Approximate values from a learned model for possibly hypothetical materials (not calculations):

[ML-r2SCAN+U] Sn2FeCr3O8 (R-3m), neutral O monovacancy (VO): change of the net moment by a vacancy = 0.00 μB
[ML-r2SCAN meta-GGA] HfC (hafnium carbide) (Fm-3m), neutral C monovacancy (VC): change of the net moment by a vacancy = 0.00 μB
[ML-r2SCAN meta-GGA] Ag2HgSiO3S (Cm), neutral Ag monovacancy (VAg): change of the net moment by a vacancy = 0.01 μB
[ML-r2SCAN meta-GGA] Cu2MoTe4 (I-42m), neutral Cu monovacancy (VCu): change of the net moment by a vacancy = 0.00 μB
[ML-r2SCAN meta-GGA] V3AlC2 (P63/mmc), neutral Al vacancy: change of the net moment by a vacancy = 0.00 μB
[ML-r2SCAN meta-GGA] PbTiO4 (I41/a), neutral O monovacancy (VO): change of the net moment by a vacancy = 0.00 μB
[ML-r2SCAN meta-GGA] UZr4S8 (R-3m), neutral S monovacancy (VS): change of the net moment by a vacancy = 0.03 μB
[ML-r2SCAN+rVV10] Ba4In2Te2Se5 (P4/mbm), neutral Se monovacancy (VSe): change of the net moment by a vacancy = 0.00 μB
[ML-r2SCAN meta-GGA] Mg3CoCu5 (P-6m2), neutral Mg monovacancy (VMg): change of the net moment by a vacancy = 0.11 μB
[ML-r2SCAN meta-GGA] Bi2Ge2O7 (Fd-3m), neutral O monovacancy (VO): change of the net moment by a vacancy = 0.00 μB
[ML-r2SCAN meta-GGA] HfSiO4 (hafnium silicate) (I4/mmm), neutral O monovacancy (VO): change of the net moment by a vacancy = 0.00 μB
[ML-r2SCAN meta-GGA] Pt17Si9 (Cm), neutral Pt monovacancy (VPt): change of the net moment by a vacancy = 0.00 μB
[ML-r2SCAN+U] LiVZnO4 (Cmcm), neutral O monovacancy (v_O): change of the net moment by a vacancy = 0.00 μB
[ML-r2SCAN meta-GGA] Ti3V2Mo3 (P-6m2), neutral Mo monovacancy (v_Mo): change of the net moment by a vacancy = 0.02 μB
[ML-r2SCAN meta-GGA] Mo2SiNi (Cmcm), neutral Si monovacancy (VSi): change of the net moment by a vacancy = 0.00 μB
[ML-r2SCAN meta-GGA] Li8Si7N12 (C2/m), neutral N monovacancy (VN): change of the net moment by a vacancy = 1.04 μB